Surrogate-model predictions

diamond cubic Si (Fd-3m), chlorine interstitial beside a Ge_Si substitution | ML-predicted HSE06 | pair binding energy (Ge_Si(0) + Cl_i(+1) → Ge_Si–Cl_i(+1)) -0.05 eV
wurtzite AlN (P63mc), complex of Be on the Al sublattice and the I_N substitutional defect at nearest-neighbour separation | ML-estimated HSE06 (remark: shallow levels aren't counted) | ε(+1/-1) above the valence band maximum 4.95 eV
β-Ga2O3, complex of Ca at a Ga site and Cu substituting for Ga | ML-predicted HSE06 (remark: shallow levels aren't counted) | location of ε(0/-1) above the valence band edge 1.13 eV
monoclinic HfO2 (P21/c), one Ti atom in place of a host Hf atom and the Nb-on-Hf substitution on neighbouring sites | ML-estimated HSE06 (remark: shallow levels aren't counted) | +2/+1 level, VBM-referenced 0.13 eV
β-Si3N4, substitutional carbon on the nitrogen sublattice paired with antimony replacing a silicon atom | ML-HSE06 (remark: shallow levels aren't counted) | ε(+2/+1) above the valence band maximum 0.43 eV
InGaZnO4 (P2/m), complex of a Ge atom occupying a Ga site and a Sn atom occupying an In site, an ordered alloy | surrogate HSE06 | stabilization energy of the pair in Ge_Ga(+1) + Sn_In(+1) → Ge_Ga–Sn_In(+2) -0.36 eV
cubic Sc2O3 (Ia-3), Mn_i interstitial beside substitutional Hf on the Sc sublattice | ML-estimated HSE06 (remark: shallow levels aren't counted) | ε(-1/-2) above the valence band maximum 5.5 eV
wurtzite ZnO, complex of substitutional Mo on the Zn sublattice and interstitial H | ML-estimated HSE06 | pair binding energy for a Fermi level at mid-gap -1 eV
bulk 2H-WS2, interstitial chromium next to interstitial chromium | surrogate HSE06 | binding energy for all-neutral constituents 0.57 eV
4H-SiC, interstitial Zr atom with charge +1 | ML-r2SCAN | migration barrier 2.32 eV
α-Al2O3, complex of a W atom occupying an Al site and a Cr atom at an interstitial site | ML-estimated HSE06 | pair binding energy (W_Al(-2) + Cr_i(-1) → W_Al–Cr_i(-3)) 1.69 eV
zinc-blende InP, Sn_In-Li_i complex | surrogate HSE06 (remark: shallow levels aren't counted) | transition level above valence band (+2/0) 1.32 eV
Hf0.5Zr0.5O2 in hafnia's polar orthorhombic form, with Hf and Zr in alternate (001) planes, Zn_Zr-Zn_Zr pair | ML-predicted HSE06 | charge-neutral pair binding energy 1.32 eV
monoclinic ZrO2, Ni_i interstitial next to an extra, interstitial oxygen atom | ML-estimated HSE06 (remark: shallow levels aren't counted) | E(+3/+2) − E_VBM 0.81 eV
bixbyite In2O3, extra C atom between lattice sites next to a single N interstitial | ML-predicted HSE06 | complex binding energy, C_i(+2) + N_i(+1) → C_i–N_i(+3) 2.18 eV
YF3 (Pnma), diffusing Ca interstitials in charge state +2, orthorhombic | ML-HSE06 | rate-limiting migration barrier 1.53 eV